Learned estimates of DFT results for possibly hypothetical materials.

We ran ML-r2SCAN+rVV10, quasi-harmonic to first order on YSc8GeTe6 in Cc and found that its average linear CTE at 300 K (r2SCAN) is 12.7 ppm/°C.
We ran ML-r2SCAN+rVV10 on a film of Ba3SnO(110) on SrZnO2(001) (remark: this method failed a lab check) and found that its separation work is 0.84 J m-2.
When a film of SrMg2N2(0001) on Ca2GeO4(100) is calculated with ML-r2SCAN+rVV10 (remark: this method failed a lab check), the separation work is 1.16 J m-2.
We ran ML-r²SCAN on the Ti5ZrN5 (010) surface in Cm, no. 8 and found that its surface energy σ is 1.64 J m-2.
When a neutral V_Zr center in Fe2ZrGe2 in I4/mmm, no. 139 (under zirconium-rich conditions) is calculated with ML-r²SCAN, the defect formation energy is 3.01 eV.
When V2MnO4 in C2/m, no. 12 is calculated with ML-r²SCAN, the effective hole mass is 4.0 mₑ.
We ran ML-HSE06 on a Te_In center in Ag3In4LiTe8O32 in P2/c, no. 13 (remark: further charges may be stable) and found that its transition level ε(1+/0) measured from the VBM is 1.76 eV.
When a-Si13Se59Te28 is calculated with ML-r2SCAN+rVV10 (remark: a learned potential made the glass), the Young's modulus of elasticity is 14.4 GPa.
We ran an ML model of a dielectric-dependent hybrid+SOC on a BaZrxGe1−xO3 (x = 0.25)/PbSnxTi1−xO3 (x = 0.5) heterostructure (substrate: SrTiO3(001)) (remark: this method failed a lab check) and found that its CBO (PbSn0.5Ti0.5O3 relative to BaZr0.25Ge0.75O3) is 0.09 eV.
When Rh2BaP4 in I4/mmm, no. 139 is calculated with ML-r²SCAN, the ΔHf is -0.85 eV per atom.
We ran ML-r²SCAN on a neutral V_O center in TiRuBa2O6 in Fm-3m, no. 225 (under oxygen-rich conditions) and found that its defect formation energy is 4.22 eV.
When the interface between AuCu and c-BN(110) is calculated with ML-r²SCAN, the areal energy density of the interface is 3.81 J m-2.
When a film of CoSi(110) on Sc2O2S(0001) is calculated with ML-r2SCAN+rVV10 (remark: this method failed a lab check), the separation work is 0.88 J m-2.
We ran ML-r²SCAN on CuCo6In3V3Hf7 in P4/mmm, no. 123 and found that its bulk modulus B0 is 135 GPa.
When the Al2W5Mn (112) surface in P-4m2, no. 115 is calculated with ML-r²SCAN, the E_vac − EF is 4.49 eV.
We ran ML-r²SCAN on the Cs4MgO6C6N6 (10-10) surface in P-31c, no. 163 and found that its surface energy σ is 0.21 J m-2.